Estimated by a model fitted to DFT

ML-predicted r2SCAN+rVV10 run on Fd-3m MgAl2O4(100) on P-4m2 InGaAs2(001) [zincblende (100)] finished: work of separation (WoS) = 1.3 J/m2
ML-predicted r2SCAN+rVV10 run on CaCN2 (01-12)/PdS (101) junction finished: work of separation (WoS) = 1 J/m2
ML-predicted r2SCAN+rVV10 run on Pbam Y4C5(010) on Pnnm RuSb2(010) (remark: this method failed a lab check: work of separation) finished: work of separation (WoS) = 1.7 J/m2
ML-predicted r2SCAN+rVV10 run on KTbS2 (0001)/InSe (0001) (P6_3/mmc) junction finished: work of separation (WoS) = 0.2 J/m2
ML-predicted r2SCAN+rVV10 run on Ti3AlC2 (0001)/Ho (10-11) junction finished: work of separation (WoS) = 3 J/m2
ML-predicted r2SCAN+rVV10 run on Ir3Ge7 (100)/hexagonal NbN (10-10) junction finished: work of separation (WoS) = 2.1 J/m2
ML-predicted r2SCAN+rVV10 run on P213 FeSi(100) on R3m RbIO3(11-20) finished: work of separation (WoS) = 1.2 J/m2
ML-predicted r2SCAN+rVV10 run on film of Pb (001) on OsO2 (110) (remark: this method has passed no lab check, and failed one on pairs that react) finished: interfacial cleavage energy = 1.4 J/m2
ML-predicted r2SCAN+rVV10 run on film of Sc (0001) on CaO (110) (remark: this method failed a lab check: a work of adhesion's change between two substrates) finished: interfacial cleavage energy = 1.9 J/m2
ML-predicted r2SCAN+rVV10 run on Pd7Se4 (110)/Ru4Si3 (001) junction finished: work of separation (WoS) = 3.1 J/m2
ML-predicted r2SCAN+rVV10 run on Bi(0001) on W2C(111) (ζ-Fe2N structure) (remark: this method has passed no lab check, and failed one on pairs that react) finished: interfacial cleavage energy = 1.9 J/m2
ML-predicted r2SCAN+rVV10 run on Th (100)/Co2Si (100) junction finished: work of separation (WoS) = 4.7 J/m2
ML-predicted r2SCAN+rVV10 run on Pm-3m RbAu(110) on P3221 SiO2(10-11) finished: work of separation (WoS) = 1.5 J/m2
ML-predicted r2SCAN+rVV10 run on Co2MnGa (100)/Cs (110) junction finished: work of separation (WoS) = 1 J/m2
ML-predicted r2SCAN+rVV10 run on Sr3SiO (010)/NaF (100) junction finished: work of separation (WoS) = 0.5 J/m2
ML-predicted r2SCAN+rVV10 run on Cu2ZnSiS4 (010)/InN (0001)A junction finished: work of separation (WoS) = 1 J/m2